However they are worded, all statements below give machine-learned estimates of the named method's results, not calculations or measurements. Some random noise has been added.

For Hf$_{\mathrm{i}}$-W$_{\mathrm{Si}}$ in diamond cubic Si, the surrogate HSE06 hybrid DFT E$_{b}$ (isolated defects minus complex) for neutral defects is about 2.68 eV.
In surrogate HSE06 hybrid DFT, the interstitial detachment energy (cost of moving the added interstitial far from the cluster, all species neutral) associated with an extra Mo atom between lattice sites added to a vacancy decorated with four Bi on adjacent substitutional sites in Si-I is 0.4 eV.
We consider a C_i-N_i pair in zinc-blende SiGe (F-43m, ordered mixed crystal), for which the surrogate HSE06 hybrid DFT binding energy E_b for neutral defects (positive means attraction) is 2.5 eV.
In the case of the F_Si-Ti_Si complex in diamond cubic Si, the binding energy (positive if they attract) (between neutral defects) from surrogate HSE06 hybrid DFT is 2.67 eV.
The complex binding energy (neutral defects, isolated defects minus complex) for the indium-nitrogen pair (In$_{Si}$–N$_{i}$) in diamond cubic silicon, according to surrogate HSE06 hybrid DFT, is 0.8 eV.
Within surrogate HSE06 hybrid DFT, the binding energy of the complex (neutral defects, positive means attraction) for the complex formed by germanium-site indium and silicon-site magnesium in zinc blende SiGe (ordered alloy) comes to about 0.2 eV.
In this work, the E_bind (energy cost of separating the pair) for neutral defects for a pair made of an interstitial nitrogen atom and an interstitial zinc atom in silicon-I at the surrogate HSE06 hybrid DFT level is 2.00 eV.
In surrogate HSE06 hybrid DFT, the pair binding energy for neutral defects (energy cost of separating the pair) associated with Nb on Ge's site next to S on Ge's site in zinc-blende SiGe (F-43m, an ordered alloy) is 0.9 eV.
Method: surrogate HSE06 hybrid DFT; property: binding energy of the complex for neutral pair from neutral constituents (energy released on pairing); structure: a nearest-neighbor Mg_Si–Se_Si pair in Si; value: about 2.69 eV.
This section concerns the niobium interstitial neighboring lanthanum at a substitutional site in Si, whose pairing energy for neutral defects (positive if bound) in surrogate HSE06 hybrid DFT is 2.4 eV.
The E_bind for neutral pair from neutral constituents (positive = bound) for a Sc substitutional on Si complexed with a Pd interstitial defect (Sc_Si–Pd_i) in zinc blende Si0.5Ge0.5 (ordered alloy), according to surrogate HSE06 hybrid DFT, is 1.9 eV.
If surrogate HSE06 hybrid DFT is used for Zr on a lattice site paired with Nb on a lattice site in germanium, the resulting association energy (isolated defects minus complex) for neutral pair from neutral constituents is about 2.2 eV.
Turning to substitutional Sc next to Sc at an interstitial site (Sc(Si)–Sc(i)) in Si-I, the surrogate HSE06 hybrid DFT binding energy Eb (neutral defects, positive if bound) amounts to 2.73 eV.
We report the surrogate HSE06 hybrid DFT binding energy E_b for neutral pair from neutral constituents (positive = bound) for the Cu(Si)-Mn(i) complex in zinc-blende Si0.5Ge0.5 (compositionally ordered alloy) as about 2.29 eV.
The binding energy of the complex (positive if bound) for neutral defects obtained with surrogate HSE06 hybrid DFT for the complex formed by an interstitial silver atom and iron substituting for silicon in zinc-blende SiGe (modeled as an ordered alloy) is 2.00 eV.
